Estimated by a model fitted to DFT

When the Hf₂Ge (112)/PrH₂ (111) interface is calculated with ML-estimated r2SCAN+rVV10, the ideal work of separation is 1.99 J/m^2.
We ran ML-estimated r2SCAN+rVV10 on Pnnm PtGe2(010) on Fm-3m KCl(100) (remark: this method failed a lab check: work of separation) and found that its ideal work of separation is 0.25 J/m^2.